Surrogate-model predictions

Cd(0001)/YAlO3(100) stack
functional: ML-estimated r²SCAN+rVV10
remark: this method failed a lab check: a work of adhesion's change between two substrates
work of separation: 0.69 J/m²

V(110) on Al-ended Ti2AlN(0001) (211 MAX structure)
functional: ML-estimated r²SCAN+rVV10
remark: this method has passed no lab check, and failed one on pairs that react
work of separation: 4 J/m²

Fm-3m Pb(111) on I4/mcm Co2B(110)
functional: ML-estimated r²SCAN+rVV10
work of separation: 2.99 J/m²

BaSiO3(001) (P212121)/InGaN2(010) (Pmc21) [wurtzite (10-10)] junction
functional: ML-estimated r²SCAN+rVV10
work of separation: 1.5 J/m²

HfC(100) (Fm-3m)/Ca3SnO(100) (Pm-3m) junction
functional: ML-estimated r²SCAN+rVV10
remark: this method failed a lab check: work of separation
work of separation: 1.3 J/m²

InGaN2(010) (Pmc21) [wurtzite (10-10)]/Fe2O3(01-12) (R-3c) junction
functional: ML-estimated r²SCAN+rVV10
work of separation: 1.42 J/m²

WTe2(001) (Pmn21)/Rh(111) (Fm-3m) junction
functional: ML-estimated r²SCAN+rVV10
work of separation: 1.66 J/m²

Pm-3m TmTl(110) on F-43m HfPdSn(110)
functional: ML-estimated r²SCAN+rVV10
remark: this method failed a lab check: work of separation
work of separation: 2.55 J/m²

MgPd(100) (Pm-3m)/LaTe(100) (Fm-3m) junction
functional: ML-estimated r²SCAN+rVV10
work of separation: 2.12 J/m²

InTe(100) (Fm-3m)/Hf(0001) (P63/mmc) junction
functional: ML-estimated r²SCAN+rVV10
work of separation: 2.22 J/m²

Sr2PdO3(001) (Immm)/NaLuS2(0001) (R-3m) junction
functional: ML-estimated r²SCAN+rVV10
work of separation: 0.73 J/m²

InSe(0001) (P63/mmc)/BaO2H2(001) (P21/c) junction
functional: ML-estimated r²SCAN+rVV10
work of separation: 0.32 J/m²

CuS2(100) (Pa-3)/SnTe(100) (Fm-3m) junction
functional: ML-estimated r²SCAN+rVV10
remark: this method failed a lab check: work of separation
work of separation: 0.43 J/m²

P63/mmc RhTe(10-11) on Pnnm RuSb2(010)
functional: ML-estimated r²SCAN+rVV10
remark: this method failed a lab check: work of separation
work of separation: 1.58 J/m²

SnSb2Te4(0001) (R-3m)/Cu2ZnGeS4(001) (I-42m) junction
functional: ML-estimated r²SCAN+rVV10
work of separation: 0.44 J/m²

GdScO3(100) (Pnma)/Cu3TaSe4(110) (P-43m) junction
functional: ML-estimated r²SCAN+rVV10
work of separation: 0.92 J/m²